Learned estimates of DFT results (not simulated directly)

Formula & Symmetry & Method & Effective hole mass [m₀] \\
\hline
BaSrS2O8 & No. 4 & ML-r2SCAN+rVV10 & 11.3 \\